K4W3Mo3O20 in P21, at 300 K by ML-r2SCAN+U → κL (isotopically pure) 0.7 W/(m·K)
NiSO3 in bilayer form by ML-r2SCAN+rVV10 (remark: this method failed a lab check) → ideal work of separation 0.33 J m⁻²
LuGa3O6 in R-3m by ML-r²SCAN → predicted energy band gap 2.9 eV
beryllium pyrophosphate in Pnma by ML-r²SCAN → conduction-band effective mass 0.6 m_0
Hf27.5Zn4.5Si2.8O65.2 glass by ML-r2SCAN+rVV10 (remark: a learned potential made the glass) → energy of formation -3.5 eV/atom
Fe8PdGa7Te8O48 in C2, (11-1) surface by ML-r²SCAN → E_surf 1.0 J m⁻²
Bi2CuYS5 in Cmc21 by ML-r²SCAN → effective mass of a hole (m*h) 1.2 m_0
fcc gold, Rh in dilute solid solution by ML-r²SCAN → solution energy relative to the elemental solute 0.5 eV
YCu2 contact on Ga2AsSb(110) by ML-r²SCAN → interfacial energy -0.7 J m⁻²
Hg6Pd2PtF24 in C2/m by ML-r²SCAN → effective mass of a hole (m*h) 7 m_0
crystalline RuTl electrode on a-Al2O3 by ML-r²SCAN (remark: a learned potential made the glass; this method failed a lab check) → effective work function 4.2 eV
LaNi3 contact on ZnTe(110) by ML-r²SCAN → interfacial energy -0.9 J m⁻²